Compound & Space group & Theory & Result \\
\hline
CaSnO2 & P21/m & ML-r2SCAN & high-frequency dielectric constant ε$_{∞}$ (r2SCAN) 5.27 \\
YGaN$_{2}$ (yttrium gallium nitride) & Pmma & ML-HSE06 & optical permittivity ε$_{opt}$ 6.28 \\
Al$_{3}$OF$_{7}$ & C2 & ML-r2SCAN & optical permittivity ε$_{opt}$ 2.09 \\
potassium uranate & Pbam & ML-HSE06 & optical permittivity ε$_{opt}$ 3.24 \\
Cd$_{4}$Lu$_{6}$O$_{12}$Se & I$\bar{4}$3m & ML-HSE06 & optical permittivity ε$_{opt}$ 4.01 \\
sodium yttrium oxide & R$\bar{3}$m & ML-HSE06 & optical permittivity ε$_{opt}$ 3.18 \\
GaGeBr & Cmcm & ML-r2SCAN & high-frequency dielectric constant ε$_{∞}$ (r2SCAN) 8.3 \\
SrSbPO$_{6}$ & P312 & ML-r2SCAN & optical permittivity ε$_{opt}$ 3.11 \\
LaTiVF6 & P1 & ML-HSE06 & optical permittivity ε$_{opt}$ 2.64 \\
NaBe$_{2}$In$_{3}$F$_{8}$ (sodium beryllium indium fluoride) & P$\bar{3}$m1 & ML-r2SCAN & optical permittivity ε$_{opt}$ 3.12 \\
Cr$_{4}$Si$_{4}$O$_{13}$ & P$\bar{1}$ & ML-r2SCAN+U and HSE06 & optical permittivity ε$_{opt}$ 3.16 \\
Lu$_{2}$HfSnS$_{6}$ (lutetium hafnium tin sulfide) & Fdd2 & ML-HSE06 & optical permittivity ε$_{opt}$ 7.24 \\
YVO3 & P-1 & ML-HSE06 & optical permittivity ε$_{opt}$ 4.50 \\
Te$_{2}$WO$_{6}$ & P4$_{2}$/mnm & ML-HSE06 & optical permittivity ε$_{opt}$ 6.33 \\
Sr$_{4}$ZrO$_{6}$ (strontium zirconium oxide) & R$\bar{3}$c & ML-r2SCAN & high-frequency dielectric constant ε$_{∞}$ (r2SCAN) 3.77 \\
Ca$_{3}$Dy$_{2}$O$_{5}$Cl$_{2}$ & I4/mmm & ML-HSE06 & optical permittivity ε$_{opt}$ 3.26 \\
ZnAl$_{2}$TiN$_{4}$ (zinc aluminum titanium nitride) & Pmn2$_{1}$ & ML-r2SCAN & high-frequency dielectric constant ε$_{∞}$ (r2SCAN) 5.59 \\
Au$_{8}$SnS$_{6}$ (gold tin sulfide) & Pnna & ML-HSE06 & optical permittivity ε$_{opt}$ 7.56 \\
Mo$_{3}$O$_{7}$ (molybdenum oxide) & Pmmn & ML-HSE06 & optical permittivity ε$_{opt}$ 5.97 \\
NaGaSiO$_{4}$ & P6$_{3}$ & ML-HSE06 & optical permittivity ε$_{opt}$ 2.46 \\
potassium niobate & P1 & ML-r2SCAN & high-frequency dielectric constant ε$_{∞}$ (r2SCAN) 4.37 \\
Sn$_{2}$O$_{3}$(SO$_{4}$) & C2 & ML-HSE06 & optical permittivity ε$_{opt}$ 2.99 \\
B$_{3}$F$_{10}$ & P1 & ML-r2SCAN & high-frequency dielectric constant ε$_{∞}$ (r2SCAN) 1.86 \\
BiAlO$_{4}$ (bismuth aluminum oxide) & Cmmm & ML-r2SCAN & high-frequency dielectric constant ε$_{∞}$ (r2SCAN) 5.26 \\
Ba$_{16}$Zr$_{3}$Ti$_{12}$IrO$_{48}$ & R3m & ML-r2SCAN & optical permittivity ε$_{opt}$ 5.31 \\
RbAlGa$_{2}$P$_{3}$N & R3m & ML-r2SCAN and r2SCAN+rVV10 & optical permittivity ε$_{opt}$ 7.34 \\
Sc2VTe4 & C2/m & ML-HSEsol & optical permittivity ε$_{opt}$ 10.4 \\
SrHg2Se2S & P-1 & ML-r2SCAN & high-frequency dielectric constant ε$_{∞}$ (r2SCAN) 6.96 \\
Rb$_{2}$Na$_{3}$IO$_{6}$ & R$\bar{3}$ & ML-r2SCAN & optical permittivity ε$_{opt}$ 2.81 \\
LiCu4FeO8 & F-43m & ML-HSE06 & optical permittivity ε$_{opt}$ 8.1 \\
Al$_{2}$MoO$_{6}$ (aluminum molybdenum oxide) & P1 & ML-r2SCAN & high-frequency dielectric constant ε$_{∞}$ (r2SCAN) 4.01 \\
Sr2Pt3O8 & R-3m & ML-r2SCAN & optical permittivity ε$_{opt}$ 5.31 \\